Estimated by a model fitted to DFT

## anatase (TiO$_{2}$), Mn$_{\mathrm{Ti}}$–C$_{\mathrm{Ti}}$ complex
ML-DFT-HSE06 results
binding energy (E$_{F}$ = E$_{v}$ + E$_{g}$/2, > 0 is attractive): 0.25 eV

## MgO [No. 225], Ti$_{\mathrm{Mg}}$–Lu$_{\mathrm{Mg}}$ complex
ML-estimated DFT-HSE06 results
binding energy (E$_{F}$ = E$_{v}$ + E$_{g}$/2, > 0 is attractive): -0.37 eV

## zinc-blende GaP [F-43m], K on Ga's site next to Zn on Ga's site
estimated DFT-HSE06 results
binding energy (p-type limit, E$_{F}$ = E$_{v}$, > 0 is attractive): 0.56 eV

## β-Ga$_{2}$O$_{3}$ [No. 12], Co$_{\mathrm{i}}$–Hf$_{\mathrm{Ga}}$ complex
surrogate DFT-HSE06 results
binding energy ((Hf$_{\mathrm{Ga}}$-Co$_{\mathrm{i}}$)$^{•••}$ from Hf$_{\mathrm{Ga}}^{•}$ + Co$_{\mathrm{i}}^{••}$, > 0 is attractive): -0.94 eV

## InGaZnO$_{4}$ [No. 10], H$_{\mathrm{i}}$–Mn$_{\mathrm{Ga}}$ complex, an ordered alloy
estimated DFT-HSE06 results
binding energy ((Mn$_{\mathrm{Ga}}$-H$_{\mathrm{i}}$)$^{•••}$ from Mn$_{\mathrm{Ga}}^{••}$ + H$_{\mathrm{i}}^{•}$, > 0 is attractive): -0.66 eV

## rhombohedral perovskite LaAlO$_{3}$, Ti$_{\mathrm{Al}}$–Mn$_{\mathrm{La}}$ complex
ML-predicted DFT-HSE06 results
binding energy (E$_{F}$ = E$_{v}$ + E$_{g}$/2, > 0 is attractive): 0.38 eV

## zircon-type HfSiO$_{4}$, P$_{\mathrm{Si}}$–Be$_{\mathrm{Si}}$ complex
ML-DFT-HSE06 results
binding energy ((Be$_{\mathrm{Si}}$-P$_{\mathrm{Si}}$)$^{×}$ from Be$_{\mathrm{Si}}$′ + P$_{\mathrm{Si}}^{•}$, > 0 is attractive): 0.4 eV

## B3 AlAs, Ni$_{\mathrm{i}}$–Si$_{\mathrm{Al}}$ complex
ML-predicted DFT-HSE06 results
binding energy ((Si$_{\mathrm{Al}}$-Ni$_{\mathrm{i}}$)$^{•}$ from Si$_{\mathrm{Al}}^{•}$ + Ni$_{\mathrm{i}}^{×}$, > 0 is attractive): 0.11 eV

## m-HfO$_{2}$, Na$_{\mathrm{i}}$–F$_{\mathrm{i}}$ complex
ML-estimated DFT-HSE06 results
binding energy (E$_{F}$ = E$_{v}$ + E$_{g}$/2, > 0 is attractive): 0.67 eV

## zinc-blende InP [No. 216], Cl$_{\mathrm{i}}$–Sn$_{\mathrm{In}}$ complex
ML-predicted DFT-HSE06 results
binding energy ((Sn$_{\mathrm{In}}$-Cl$_{\mathrm{i}}$)$^{×}$ from Sn$_{\mathrm{In}}^{•}$ + Cl$_{\mathrm{i}}$′, > 0 is attractive): 0.48 eV

## A-La$_{2}$O$_{3}$, Ti$_{\mathrm{La}}$–C$_{\mathrm{O}}$ complex
estimated DFT-HSE06 results
binding energy ((C$_{\mathrm{O}}$-Ti$_{\mathrm{La}}$)$^{×}$ from C$_{\mathrm{O}}$′ + Ti$_{\mathrm{La}}^{•}$, > 0 is attractive): 1.07 eV

## wurtzite ZnO [No. 186], Be$_{\mathrm{Zn}}$–Ag$_{\mathrm{Zn}}$ complex
estimated DFT-HSE06 results
binding energy ((Ag$_{\mathrm{Zn}}$-Be$_{\mathrm{Zn}}$)$^{×}$ from Ag$_{\mathrm{Zn}}^{×}$ + Be$_{\mathrm{Zn}}^{×}$, > 0 is attractive): 0.32 eV

## zinc-blende ZnTe, Ni$_{\mathrm{i}}$–Ge$_{\mathrm{Zn}}$ complex
ML-estimated DFT-HSE06 results
binding energy (neutral pair from neutral constituents, > 0 is attractive): 0.35 eV

## rutile SnO$_{2}$, I$_{\mathrm{O}}$–Ca$_{\mathrm{Sn}}$ complex
ML-estimated DFT-HSE06 results
binding energy (E$_{F}$ = E$_{v}$ + E$_{g}$/2, > 0 is attractive): 1.7 eV

## zinc-blende SiGe [F-43m], interstitial Cr next to interstitial Ni, an ordered alloy
ML-predicted DFT-HSE06 results
binding energy ((Cr$_{\mathrm{i}}$-Ni$_{\mathrm{i}}$)$^{×}$ from Cr$_{\mathrm{i}}^{×}$ + Ni$_{\mathrm{i}}^{×}$, > 0 is attractive): 0.42 eV

## α-quartz SiO$_{2}$, V$_{\mathrm{O}}$–As$_{\mathrm{O}}$ complex
ML-DFT-HSE06 results
binding energy ((As$_{\mathrm{O}}$-V$_{\mathrm{O}}$)$^{•}$ from As$_{\mathrm{O}}^{•}$ + V$_{\mathrm{O}}^{×}$, > 0 is attractive): 2.73 eV